Neural-network predictions (not first-principles results)

Calculations on substitutional chlorine on the oxygen site in ZnMg3O4 in #8 with ML-HSE06 (remark: further charges may be stable) yield an ε(+/0) − Ev of 4.24 eV.
Calculations on Al2O3(100) (β-gallia type) covered by K(110) with ML-r2SCAN+rVV10 with HSE06 band edges yield an n-type Schottky barrier of 0.93 eV.
Calculations on the In0.4375Ga0.5625As0.125P0.875–InxGa1−xP (x = 0.375) heterointerface, (110) orientation, at the in-plane lattice constant of GaAs with ML-HSE06 with spin–orbit coupling (remark: this method failed a lab check) yield an Ev(In0.4375Ga0.5625As0.125P0.875) - Ev(In0.375Ga0.625P) of 0.07 eV.
Calculations on BaTa2O6 in P-3m1 with ML-r²SCAN yield an electron band mass of 1.51 m_e.
Calculations on amorphous Sb13Se87 with an ML model of a learned potential yield a density of 4.49 g/cm3.
With ML-r2SCAN with HSE06 band edges, we obtain for LaGa2 in contact with InP(100) (remark: this method failed a lab check) an n-type Schottky barrier of 0.08 eV.
With ML-r2SCAN+rVV10 with HSE06 band edges, we obtain for a BaO2(001) [I4/mmm]/CdSe(100) [F-43m] stack an Ev(BaO2) - Ev(CdSe) of -0.60 eV.
With an ML model of a dielectric-dependent hybrid with spin–orbit coupling, we obtain for the β-(AlxGa1−x)2O3 (x = 0.625)–β-(AlxGa1−x)2O3 (x = 0.375) heterointerface, (−201) orientation, at the in-plane lattice constant of β-Ga2O3 (remark: this method failed a lab check) an Ec(β-Al0.75Ga1.25O3) - Ec(β-Al1.25Ga0.75O3) of -0.45 eV.
Calculations on the β-Al0.75In0.5Ga0.75O3–β-AlGaO3 heterointerface, (010) orientation, at the in-plane lattice constant of β-Al0.25Ga1.75O3 with an ML model of a dielectric-dependent hybrid with spin–orbit coupling (remark: this method failed a lab check) yield an Ec(β-AlGaO3) - Ec(β-Al0.75In0.5Ga0.75O3) of 1.19 eV.
Calculations on Nb3YC3 in #8 with ML-r²SCAN yield a room-temperature resistivity of 49 μΩ-cm.
With ML-r²SCAN, we obtain for a neutral Si vacancy in LiSi2As3 in Cmc21 (Si-rich) a defect formation enthalpy ΔHf of 1.95 eV.
With ML-r²SCAN, we obtain for SnAg2CaS4 in #23 a static dielectric constant of 14.7.
With ML-r²SCAN, we obtain for Rh3PdCoAl5 in #140 a bulk elastic modulus of 189 GPa.
With ML-r2SCAN+rVV10, we obtain for a bilayer of V2Te (remark: this method failed a lab check) a separation work of 0.424 J m⁻².
With ML-PBEsol, we obtain for the SnErLi (10-13) surface in #186 a workfunction of 3.40 eV.
Calculations on C6H6Br3N in P21/m (at 300 K) with ML-r2SCAN+rVV10 yield an isotope-pure lattice thermal conductivity (LTC) of 1.04 W m-1 K-1.
With ML-r²SCAN, we obtain for the cubic Laves phase Co2Yb (211) surface a workfunction of 3.29 eV.
With ML-r2SCAN+rVV10 with HSE06 band edges, we obtain for a CrSb(10-11) [P63/mmc]/BaHI(001) [P4/nmm] Schottky contact (remark: this method failed a lab check) an n-type Schottky barrier of 0.98 eV.
Calculations on Ge20Si7Te69Se4 glass with ML-r2SCAN+rVV10 (remark: a learned potential made the glass) yield a formation energy of 0.04 eV per atom.
Calculations on Ga9AgMgO15 in #161 (300 K) with ML-r²SCAN yield an isotope-pure lattice thermal conductivity (LTC) of 3.9 W m-1 K-1.
With ML-r2SCAN+rVV10, we obtain for PbLiRbCl6 in #149 an electron band mass of 1.48 m_e.
Calculations on the AlAs1−xSbx (x = 0.3125)–Al0.125Ga0.875As0.625Sb0.375 heterointerface, (001) orientation, at the in-plane lattice constant of Al0.9375Ga0.0625P with ML-HSE06 with spin–orbit coupling (remark: this method failed a lab check) yield an Ec(Al0.125Ga0.875As0.625Sb0.375) - Ec(AlAs0.6875Sb0.3125) of 0.41 eV.
With ML-DD-RSH-CAM, we obtain for substitutional fluorine on the oxygen site in Nd2SiO5 in #15 (remark: further charges may be stable; 4f levels left out) an ε(+/0) − Ev of 6.71 eV.
With ML-r²SCAN, we obtain for the a-SiO2/HfSc interface (remark: a learned potential made the glass) an ideal work of separation with unrelaxed surfaces of 3.64 J m⁻².